tetragonal SrCuBS$_4$ in I$\bar{4}$, No. 82
functional: ML-HSE06
E$_{form}$: -0.8 eV per atom

rhombohedral trizirconium tetranitride in R$\bar{3}$m, No. 166
functional: ML-r2SCAN
E$_{form}$: -1.7 eV per atom

tetragonal FrZn$_4$P$_3$ in P4/mmm, No. 123
functional: ML-r2SCAN+rVV10
E$_{form}$: -0.4 eV per atom

Ba2Ga2GeP2N8 in Pmn21
functional: ML-r2SCAN+rVV10
E$_{form}$: -0.9 eV per atom